{"compound": "MgHfZrPd", "space_group": "P4mm, No. 99", "method": "ML-r²SCAN", "estimated band gap [eV]": 0.00}
{"compound": "Sn(101)/1L-SnO", "method": "ML-r2SCAN+rVV10 with HSE06 band edges", "remark": "this method failed a lab check", "electron barrier [eV]": 1.80}
{"compound": "Pt₃Li₅Ge", "space_group": "C2/c, No. 15", "method": "ML-r²SCAN", "plasma frequency [eV]": 4.19}
{"compound": "RbInPaF₆", "space_group": "P-31c, No. 163", "method": "ML-r2SCAN+rVV10", "electron effective mass [electron masses]": 3.2}
{"compound": "GdSi on β-Ga2O3(001)", "method": "ML-r²SCAN", "interface energy [J/m²]": -2.90}
{"compound": "Ra4SeS3", "space_group": "Pm-3m", "method": "ML-r²SCAN", "mean lattice thermal conductivity with one isotope of each element at 300 K by the Boltzmann equation in r2SCAN [W/(m K)]": 3.6}
{"compound": "a-SiO₂/(Lu,Th)O_x/a-HfO₂ (Lu:Th = 50:50 in the interlayer)", "method": "ML-r²SCAN", "remark": "a learned potential made the glass; this method failed a lab check; the HfO2 is largely crystalline", "threshold shift [V]": -0.285}
{"compound": "Tm₃GaO₆", "space_group": "Cmc2₁, No. 36", "method": "ML-r²SCAN", "electronic permittivity by r2SCAN": 3.86}
{"compound": "BiSc(BO3)2", "space_group": "R-3", "system": "Zn on Sc's site", "method": "ML-HSE06", "remark": "further charges may be stable", "transition level above valence band (0/-1) [eV]": 0.32}
{"compound": "Ag₃InF₆", "space_group": "R-3, No. 148", "system": "V_{Ag} defect", "method": "ML-HSE06", "remark": "further charges may be stable", "transition level above valence band (0/-1) [eV]": 0.72}
{"compound": "ZrTe₂/1L-Bi₂Te₃", "method": "ML-r2SCAN+rVV10", "unrelaxed work of separation [J/m²]": 0.25}
{"compound": "Y₄Zr₅Cu₁₀Bi₃As₂", "space_group": "I4mm, No. 107", "system": "Bi–Cu antisite pair, charge: 0", "method": "ML-r²SCAN", "energy to exchange two nearby atoms [eV]": 1.81}